{"compound": "Sr3Mg2Zn7", "space_group": "R-3m", "method": "ML-r2SCAN", "universal elastic anisotropy (AU)": 0.225}
{"compound": "Ge1 Pd1 V3 Zr3", "space_group": "R3", "method": "ML-r2SCAN", "universal elastic anisotropy (AU)": 0.243}
{"compound": "Zr12Zn9Ni2Ru", "space_group": "P4/nmm", "method": "ML-r2SCAN", "universal elastic anisotropy (AU)": 0.85}
{"compound": "Ga1 Pr8 Y1", "space_group": "P-3m1", "method": "ML-r2SCAN", "universal elastic anisotropy (AU)": 0.77}
{"compound": "Ga2 Ni1 Sm1 Zn1", "space_group": "Imm2", "method": "ML-r2SCAN", "universal elastic anisotropy (AU)": 0.39}
{"compound": "B2 Ni13 Ti3", "space_group": "P6/mmm", "method": "ML-r2SCAN", "universal elastic anisotropy (AU)": 0.091}
{"compound": "Sr4SnSe5", "space_group": "I4/mmm", "method": "ML-r2SCAN+rVV10", "universal elastic anisotropy (AU)": 1.36}
{"compound": "As4 La2 Ni3 Ru1", "space_group": "P-4m2", "method": "ML-r2SCAN", "universal elastic anisotropy (AU)": 0.144}